Na$_2$CdSiSe$_2$S$_2$ (Pmn2$_1$, #31)
functional: ML-r²SCAN+rVV10
shear modulus μ: 11.2 GPa